At the ML-r2SCAN level, the Hf-Zr-Zn compound HfZr₅Zn₄ (P4mm) shows a shear modulus of 46.8 GPa.
According to ML-r2SCAN, SrPd2GaAl (Fmm2) has a shear modulus of 22.0 GPa.
At the ML-r²SCAN+rVV10 level, C₁₂H₁₆CuTi₂O₈ (P-1) shows a shear modulus of 9.7 GPa.
According to ML-r²SCAN+rVV10, BaAg2SnSe2S2 (C2) has a shear modulus of 15.6 GPa.